Ta₅Si₃ (110) (I4/mcm)/PtP₂ (100) (Pa-3) by ML-r²SCAN+rVV10 with HSE06 band edges (remark: this method failed a lab check) -> n-type SBH 1.0 eV
amorphous Sn52In20Si18Ga10 oxide by ML-r²SCAN+rVV10 (remark: a learned potential made the glass) -> Young's modulus (Y) 110 GPa
amorphous As29Ge9S28Se34 by ML-r²SCAN+D3 (remark: a learned potential made the glass) -> energy of formation -0.1 eV per atom
PbPtBr₆ [C2/c], Na substitutional on Pb by an ML model of the study of a defect (r²SCAN+rVV10, against HSE06's band edges, with one trapped carrier's self-interaction removed) (remark: further charges may be stable) -> formation energy of the defect with the Fermi level at mid-gap, under growth conditions that favour it 0.7 eV
Tl3USn2Se6 [C2/m] by ML-r²SCAN+rVV10 -> conduction-band effective mass 6 m_0
La2Cu3Ta5 [P4mm] by ML-PBEsol -> bulk modulus B 106 GPa
potassium metaaluminate (KAlO₂) [Fd-3m], (111) surface by ML-r²SCAN -> ionization potential (IP) 3.5 eV
Fd-3m Ca2Ta2O7(110) on P63/mmc MoTe2(0001) by ML-r²SCAN+rVV10 with HSE06 band edges -> barrier height for holes going from Ca₂Ta₂O₇ to MoTe₂ -0.7 eV
CoAl(110) on Li2O(111) (antifluorite structure) by ML-r²SCAN+rVV10 (remark: this method failed a lab check) -> ideal work of separation 0.6 J/m2
Cu₂CdSiTe₄ (001) (I-42m) on a NbAs (103) (I4₁md) substrate, fit 3 by ML-r²SCAN+rVV10 (remark: this method failed a lab check) -> ideal work of separation 0.8 J/m2
Gd₆SiSn₃S₁₁O₃ [C2/m] by ML-HSE06 -> estimated E_gap 2.0 eV
PbS (110) (Fm-3m) on Al₂O₃ (100) (C2/m) by ML-r²SCAN+rVV10 with HSE06 band edges -> barrier height for holes going from PbS to Al₂O₃ 3.0 eV
NbBO₄ (100) (I4₁/amd) on Xe (110) (Fm-3m) by ML-r²SCAN+rVV10 with HSE06 band edges -> barrier height for holes going from NbBO₄ to Xe -1.0 eV
amorphous ZrO₂–Y₂O₃ (77.3 mol% ZrO₂, 22.7 mol% Y₂O₃) by ML-r²SCAN+rVV10 (remark: a learned potential made the glass) -> dens. 5.4 g cm⁻³
LiBe₂AlS₄ [Pna2₁], Li self-interstitial by ML-HSE06 (remark: further charges may be stable) -> (0/+) CTL above the VBM 4.3 eV
CuZn (110) on a SrMoO₄ (112) (scheelite type) substrate by ML-r²SCAN+rVV10 (remark: this method failed a lab check) -> ideal work of separation 0.6 J/m2
Fr₆Br₂Cl₃F [C2/m] by ML-HSE06 -> estimated E_gap 5.1 eV
Li(110) on Y2Si2O7(110) (thortveitite structure) by ML-r²SCAN+rVV10 (remark: this method failed a lab check) -> ideal work of separation 1.0 J/m2
interface between Zr₂Ni and BeTe (001) by ML-r²SCAN -> areal energy density of the interface 0.1 J/m2
Sr₂ScSbO₆ [I4/m] by ML-HSE06 with spin-orbit coupling where it matters, over all directions -> conduction-band effective mass 0.5 m_0
amorphous Ta₂O₅–SiO₂–La₂O₃ (33.3 mol% Ta₂O₅, 48.5 mol% SiO₂, 18.2 mol% La₂O₃) by ML-r²SCAN (remark: a learned potential made the glass) -> energy of formation -3.1 eV per atom
interface of InP with InₓAl₁₋ₓAs (x = 0.5) on a (001) GaSb substrate by ML-HSE06 with spin–orbit coupling (remark: this method failed a lab check) -> barrier height for holes going from InP to In₀.₅Al₀.₅As -0.1 eV
Sr₃Bi₄B₂Se₁₂ [Fdd2] by an ML model of a calculation of effective masses (r²SCAN on HSE06+D3's structure, without spin-orbit coupling) -> avg. m_h* 1.5 m_0
Cmc21 Bi2GeO5(100) on Pna21 MgSiN2(100) by ML-r²SCAN+rVV10 (remark: this method failed a lab check) -> ideal work of separation 3.1 J/m2